Surrogate-model predictions

P-6m2 WC(11-20) on Fm-3m LuS(100) | surrogate r2SCAN+rVV10 | work of separation per unit area: 2.4 J m-2
Hf₅Si₃(0001) with a PtTe(0001) overlayer | surrogate r2SCAN+rVV10 | work of separation per unit area: 2.2 J m-2